Neural-network predictions for materials that may not exist (not first-principles results)

At the ML-r2SCAN with HSE06 band edges level, a ScCo/4H-SiC(0001) stack (remark: this method failed a lab check) shows an Ec − EF at the interface of 1.3 eV.